Neural-network predictions for known or invented materials.

melt-quenched amorphous Sc–Hf–La–O–N (15 at.% Sc, 14.5 at.% Hf, 12 at.% La, 36.2 at.% O and 22.2 at.% N); ML-r2SCAN+rVV10 (remark: a learned potential made the glass); dens. 6.75 g/cm3